tin(100) deposited on antimony trioxide (100)
functional: ML-r2SCAN+rVV10 with HSE06 band edges
electron barrier: 1.25 eV

titanium aluminide (101) deposited on Li-terminated lithium aluminate (101)
functional: ML-r2SCAN+rVV10 with HSE06 band edges
electron barrier: 1.84 eV

rhenium(0001) deposited on barium oxide (001)
functional: ML-r2SCAN+rVV10 with HSE06 band edges
electron barrier: 0.95 eV

cerium(001) deposited on beryllium oxide (11−20)
functional: ML-r2SCAN+rVV10 with HSE06 band edges
electron barrier: 4.01 eV

iron(110) deposited on magnesium titanate (0001)
functional: ML-r2SCAN+rVV10 with HSE06 band edges
electron barrier: 1.05 eV

rhodium(111) deposited on calcium stannate (001)
functional: ML-r2SCAN+rVV10 with HSE06 band edges
electron barrier: 1.06 eV

chromium(110) deposited on Sr-terminated strontium hafnate (010)
functional: ML-r2SCAN+rVV10 with HSE06 band edges
electron barrier: 1.84 eV

yttrium(0001) deposited on tin dioxide (110)
functional: ML-r2SCAN+rVV10 with HSE06 band edges
electron barrier: -0.54 eV